the InAlAs2(110)–Pd2Si interface was studied in ML-DFT-r2SCAN, where its interface energy equals 0.9 J m-2.